{"formula": "KNa2O(OH)", "sg": "I4mm", "xc": "ML-r²SCANh", "estimated energy band gap [eV]": 3.72}
{"formula": "Na6VBr6Cl2", "sg": "P3", "xc": "ML-r²SCAN+U+rVV10", "estimated energy band gap [eV]": 3.25}
{"formula": "RbZr2OSe2", "sg": "P4/mmm", "xc": "ML-r²SCAN+rVV10", "estimated energy band gap [eV]": 0.00}
{"formula": "CaZrScIn", "sg": "P4/mmm", "xc": "ML-DFT-r2SCAN", "estimated energy band gap [eV]": 0.00}